These calculated values have been blurred a little, so none is exact

approximate HSE06 predicts that a zirconium–silicon defect pair (ZrHf–SiHf) in monoclinic HfO$_{2}$ has an association energy (positive means attraction) for (Si$_{Hf}$-Zr$_{Hf}$)$^{-1}$ from Si$_{Hf}^{-1}$ + Zr$_{Hf}^{0}$ of -0.18 eV.